Estimates from a network trained on simulations for real and hypothetical materials:

[ML-DFT (PBEsol)] CrGe4 (Cmmm, #65): K_0 = 97 GPa
[ML-r2SCAN meta-GGA] Sr6Cr2RuO12 (C2/m): K_0 = 139 GPa